Estimates, from a fitted model

# ML-estimated indentation hardness [GPa]; ML-estimated coefficient of thermal conductivity [W/(m K)]; ML-estimated incompressibility [gigapascals]; ML-estimated atomic volume [Å³/atom]
RbAgHgGeS$_4$ | 1.43 0.392 31.8 25.6
Ba3La2Mg4Au18 | 2.95 20.0 77 21.6
AlAsRh (P4/nmm) | 6.3 8.1 139 15.75
Ga$_2$(FeGe)$_3$ | 5.0 2.66 126 14.05
NbTe0.147N0.833 | 12.9 13.5 220 12.68
PrIn3As4 | 3.75 2.61 66 25.6
CrGe$_2$ | 4.87 3.87 118 14.39
ScPtSi | 8.3 17.1 163 16.27
Rb$_3$InP$_2$ | 1.50 1.09 20.1 35.5
Ti$_{0.95}$Ni$_2$Ge$_{2.05}$ | 5.6 15.7 154 13.84
Si$_3$PbS$_7$ | 2.09 1.14 28.4 23.0
Ir$_{0.9}$Ti$_{0.1}$ | 5.2 58 331 14.20
Nb$_5$SiB$_2$ | 19.2 36.4 227 14.07
Nd2Pd2O7 (P21) | 9.9 4.29 169 12.56
GdCrB$_4$ (Pbam) | 21.1 11.8 202 10.10
Ti0.59W0.41C | 33.7 31.7 308 10.22